ML estimates for materials that may not exist:

Fe₁₀ZrB₃ (space group #225)
functional: ML-DFT-r2SCAN
shear modulus μ: 89 GPa